Properties predicted by machine learning for materials that may not exist

Formula; Symmetry; System; Functional; Remark; Result
BiPt; Cmcm; -; ML-r2SCAN; -; α_V/3 at 300 K 13.3 ×10⁻⁶ K⁻¹
Al2O3-doped TiO2 glass (13.6 mol% Al2O3); -; -; ML-r2SCAN+rVV10; a learned potential made the glass; modulus of elasticity 133 GPa
AuSn on O-terminated diamond(111); -; -; ML-r2SCAN with HSE06 band edges; this method failed a lab check; n-type SBH 4.10 eV
C2MgAg6Ga; R-3m; -; ML-r2SCAN; -; plasma energy 4.85 eV
Ca6RuN5; Cmcm; Li on Ca's site; ML-r2SCAN with HSE06 band edges; further charges may be stable; transition level ε(0/-) measured from the VBM 0.53 eV
ErBi–CdZnTe2(001) interface; -; -; ML-r2SCAN; -; interfacial energy per unit area (γ_int) -0.28 J/m^2
Ag2In2Se3S; C2; As dopant on a Se site, at the chemical potential limit most favorable to the defect; ML-r2SCAN+rVV10 with HSE06 band edges; further charges may be stable; formation energy ΔE_f with the Fermi level at the center of the bandgap 1.15 eV
Pb2AlTiTe4; R-3m; -; ML-r2SCAN+rVV10; -; E_f -0.47 eV atom⁻¹
Cs5Nb2Se4Cl9; Immm; Te dopant on a Cl site; ML-HSE06; further charges may be stable; transition level ε(0/-) measured from the VBM 1.12 eV
a-SiO2/a-HfO2 heterostructure with a ternary oxide interlayer of 75 cation% Ac and 25 cation% In; -; -; ML-r2SCAN; "a learned potential made the glass; this method failed a lab check; the HfO2 is largely crystalline"; threshold-voltage change (ΔV_TH) -0.548 V
Sr0.5Pb0.5Zr0.75Hf0.25O3/KTa0.5Nb0.5O3 on SrZr0.75Hf0.25O3(001); -; -; an ML model of a dielectric-dependent hybrid with spin–orbit coupling; this method failed a lab check; barrier height for electrons going from Sr0.5Pb0.5Zr0.75Hf0.25O3 to KTa0.5Nb0.5O3 -1.82 eV
Cr2Po4O11; P21; (100) surface; ML-r2SCAN; -; IP 5.20 eV